Estimates from a network trained on simulations for materials that may not exist.

ML-DFT (r2SCAN) gives a neutral P vacancy in Sc2MgP (P21/m) (P-rich) a defect formation enthalpy ΔH_f of 4.4 eV. ML-HSE06+D3 predicts that the point defect V_{Te}^× in In4Sc3YTe12 (No. 36) (Te-rich limit) has a defect formation enthalpy ΔH_f of 1.6 eV.